Predictions of a model fitted to DFT for possibly hypothetical materials

Crystal & Symmetry & Case & Theory & Remark & Result \\
\hline
a-Te$_{0.87}$Mg$_{0.13}$O$_{1.87}$ & - & - & ML-r2SCAN meta-GGA & a learned potential made the glass & ΔE$_{form}$ -1.6 eV per atom \\
La$_2$Si$_2$O$_7$ & P2$_1$/c, no. 14 & - & ML-r2SCAN meta-GGA & - & mean κ$_{lat}$ at 300 K with no phonon–isotope scattering (r2SCAN phonon BTE) 1.4 W m-1 K-1 \\
PbO(001) with a Cu(111) overlayer & - & - & ML-r2SCAN+rVV10 with HSE06 band edges & - & barrier height Φ$_{Bn}$ 0.7 eV \\
Rb8As2Te & Immm & at 300 K & ML-r2SCAN+rVV10 & - & isotopically pure lattice thermal conductivity 0.4 W m-1 K-1 \\
C$_{13}$H$_{19}$Cl$_2$NO & P-1, no. 2 & - & ML-r2SCAN+rVV10 & - & shear modulus 5 GPa \\
Sr$_2$Nb$_2$O$_7$ & Fd-3m, no. 227 & (211) face & ML-r2SCAN meta-GGA & - & ionization potential (IP) 4.9 eV \\
BeSiAsP & Cc & Al on Si's site & ML-r2SCAN with HSE06 band edges & further charges may be stable & (0/−1) thermodynamic transition level above the valence band edge 0.0 eV \\
CsClSeF$_6$ & P312, no. 149 & - & ML-r2SCAN meta-GGA & - & electron effective mass m* 2.5 mₑ \\
I4/mmm In(101) on R-3m NaYS2(0001), fit 3 & - & - & ML-r2SCAN+rVV10 & this method failed a lab check & work of separation (WoS) 0.4 J/m2 \\
a-Ta$_{0.56}$Si$_{0.23}$S$_{0.21}$ & - & - & ML-r2SCAN+rVV10 & a learned potential made the glass & Young's modulus of elasticity 160 GPa \\
P$_4$O$_6$ & P2$_1$/m, no. 11 & - & ML-HSE06 hybrid DFT & - & predicted bandgap energy 4.8 eV \\
a-Si-N-C-H (19 at.% N, 15 at.% C and 14 at.% H, balance Si, 2.000 g/cm3) & - & - & ML-r2SCAN+rVV10 & a learned potential made the glass & per-atom formation energy -0.1 eV per atom \\
Si$_{1-x}$Ge$_x$ (x = 0.4375)–Si$_{1-x}$Ge$_x$ (x = 0.8125) heterointerface on a (110) Ge substrate & - & - & ML-HSE06 with spin–orbit coupling & this method failed a lab check & conduction band offset E$_c$(second layer) − E$_c$(first layer) 0.2 eV \\
GaW$_4$ & I4$_1$/acd, no. 142 & (112) face & ML-r2SCAN meta-GGA & - & WF 4.5 eV \\
FeI & P6$_3$mc, no. 186 & - & ML-r2SCAN+rVV10 & without LO-TO splitting & maximum zone-center phonon frequency (no LO-TO splitting) 237 1/cm \\
C26H20Ti2N4O12P2 & P-1 & - & ML-r2SCAN+rVV10 & - & electron effective mass m* 10 mₑ \\